Machine-learning estimates, not calculations

Calculations on Fd-3m MgCu₂(110) grown on Pn-3m SiC₂N₄(100) with surrogate r²SCAN+rVV10 (remark: this method failed a lab check: work of separation) yield a work of separation of 1 J/m².
Calculations on B-terminated aluminium diboride-type HfB₂(0001) covered by CuZn(110) with surrogate r²SCAN+rVV10 (remark: this method has passed no lab check, and failed one on pairs that react) yield a work of separation of 3.4 J/m².
Calculations on orthorhombic perovskite-type NaTaO₃(010) covered by Ca(111) with surrogate r²SCAN+rVV10 (remark: this method failed a lab check: a work of adhesion's change between two substrates) yield a work of separation of 1.1 J/m².
With surrogate r²SCAN+rVV10, we obtain for Im-3m Li(100) grown on Pm-3m LiTl(110) a work of separation of 1.1 J/m².
With surrogate r²SCAN+rVV10, we obtain for P4₂/mnm MgH₂(100) grown on I-42m Cu₂CdSiTe₄(001) a work of separation of 0.6 J/m².
Calculations on Pm-3m HoHg(110) grown on Fm-3m CeO₂(111) with surrogate r²SCAN+rVV10 (remark: this method failed a lab check: work of separation) yield a work of separation of 2.3 J/m².
With surrogate r²SCAN+rVV10, we obtain for C2/m Ni₃Sn₄(100) grown on Fm-3m NaCl(100) (remark: this method failed a lab check: work of separation) a work of separation of 0.7 J/m².
With surrogate r²SCAN+rVV10, we obtain for P4₂/mnm MoO₂(001) grown on P4₁2₁2 SiO₂(001) (remark: this method failed a lab check: work of separation) a work of separation of 3.4 J/m².
With surrogate r²SCAN+rVV10, we obtain for Fm-3m CoSi₂(110) grown on Pm-3m HfRu(100) a work of separation of 4.5 J/m².
Calculations on Fm-3m Cu(111) grown on I4/mmm Pt₂Si(101) with surrogate r²SCAN+rVV10 yield a work of separation of 2.9 J/m².
Calculations on F-43m AlP(110) grown on P4₂/mnm SnO₂(100) with surrogate r²SCAN+rVV10 yield a work of separation of 1.6 J/m².
Calculations on Pm-3m FeNi₃(100) grown on Fm-3m Rb₂SnCl₆(100) with surrogate r²SCAN+rVV10 (remark: this method failed a lab check: work of separation) yield a work of separation of 0.4 J/m².
With surrogate r²SCAN+rVV10, we obtain for Cmmm Ta₅B₆(111) grown on Pnma PtSi(011) a work of separation of 3.1 J/m².
Calculations on I4/mmm Ca₄P₂O(001) grown on F-43m HfPdSn(100) with surrogate r²SCAN+rVV10 yield a work of separation of 1.9 J/m².
With surrogate r²SCAN+rVV10, we obtain for P6₃/mmc Ti(0001) grown on C2/c CaGa₄O₇(20-1) (remark: this method failed a lab check: work of separation) a work of separation of 3.8 J/m².
With surrogate r²SCAN+rVV10, we obtain for P4/mmm BaNb4O6(001) on P4/mmm CoPt(001) a work of separation of 2 J/m².
Calculations on Pm-3m YbHg(110) on Pmc21 AlGaN2(110) [wurtzite (10-10)] with surrogate r²SCAN+rVV10 (remark: this method failed a lab check: work of separation) yield a work of separation of 2.4 J/m².
Calculations on Fm-3m LiCl(100) on Fm-3m ScN(100) with surrogate r²SCAN+rVV10 yield a work of separation of 0.4 J/m².
Calculations on P-3m1 Ni₂In₃(0001) grown on P6/mmm SrAg₅(0001) with surrogate r²SCAN+rVV10 yield a work of separation of 1.9 J/m².
With surrogate r²SCAN+rVV10, we obtain for Fd-3m C(111) grown on P-6m2 GaSe(0001) a work of separation of 1 J/m².
With surrogate r²SCAN+rVV10, we obtain for FeSi-type CoSi(001) covered by Ag(111) (remark: this method has passed no lab check, and failed one on pairs that react) a work of separation of 2.2 J/m².
With surrogate r²SCAN+rVV10, we obtain for Li(110) on NiSi(210) (MnP structure) (remark: this method has passed no lab check, and failed one on pairs that react) a work of separation of 2.4 J/m².
With surrogate r²SCAN+rVV10, we obtain for Fm-3m Co₂MnSi(110) grown on Fm-3m Ag(100) a work of separation of 2.7 J/m².
Calculations on Pm-3m Ti₃AlC(100) grown on R-3c LaAlO₃(10-14) with surrogate r²SCAN+rVV10 (remark: this method failed a lab check: work of separation) yield a work of separation of 1.8 J/m².
Calculations on Mo(110) on Ni2Si(101) (Co2Si structure) with surrogate r²SCAN+rVV10 (remark: this method has passed no lab check, and failed one on pairs that react) yield a work of separation of 4.6 J/m².
With surrogate r²SCAN+rVV10, we obtain for Pm-3m MgPd(110) grown on P6/mmm TaB₂(10-11) a work of separation of 2.6 J/m².
With surrogate r²SCAN+rVV10, we obtain for R-3m CuRhO₂(01-12) grown on F-43m LiAlSi(100) a work of separation of 2.7 J/m².
With surrogate r²SCAN+rVV10, we obtain for P6₃/mmc Lu(10-10) grown on I4/mmm ZrAl₃(001) a work of separation of 3 J/m².
Calculations on P4/nmm CuMnAs(001) on P42/mnm TiO2(110) with surrogate r²SCAN+rVV10 (remark: this method failed a lab check: work of separation) yield a work of separation of 1.3 J/m².
Calculations on P4/mmm TiAl(101) on I4/mcm Pt3Ge(101) with surrogate r²SCAN+rVV10 yield a work of separation of 4.4 J/m².
With surrogate r²SCAN+rVV10, we obtain for P6₃/mmc Pt₂Si₃(0001) grown on Fm-3m Al(100) a work of separation of 2.7 J/m².
Calculations on P6₃/mmc MnAs(10-10) grown on Cmcm V₂B₃(010) with surrogate r²SCAN+rVV10 yield a work of separation of 2.9 J/m².